Estimates for ideal, clean interfaces

[ML-predicted r²SCAN+rVV10] Fm-3m PrH2(111) on P4/mcc NbTe4(100): work of separation per unit area = 1.3 J/m²
[ML-predicted r²SCAN+rVV10] I41md TaP(001) on Cmcm CaSO4(010) (remark: this method failed a lab check: work of separation): work of separation per unit area = 0.9 J/m²
[ML-predicted r²SCAN+rVV10] I4/mmm TiAl3(001) on R-3m Sr2NBr(10-11) (remark: this method failed a lab check: work of separation): work of separation per unit area = 0.7 J/m²
[ML-predicted r²SCAN+rVV10] Fm-3m ZrO2(111) on R-3m AgScO2(0001): work of separation per unit area = 1 J/m²
[ML-predicted r²SCAN+rVV10] TiO(001)/Y₂BiO₂(103) junction: work of separation per unit area = 1.7 J/m²
[ML-predicted r²SCAN+rVV10] CuTe(001)/Al₂Ge₂O₇(111̄) junction (remark: this method failed a lab check: work of separation): work of separation per unit area = 0.4 J/m²
[ML-predicted r²SCAN+rVV10] NdB₆(111)/OsP₂(010) junction (remark: this method failed a lab check: work of separation): work of separation per unit area = 2 J/m²
[ML-predicted r²SCAN+rVV10] P-6m2 WC(10-10) on P-3m1 AgScSe2(10-10) (remark: this method failed a lab check: work of separation): work of separation per unit area = 1.4 J/m²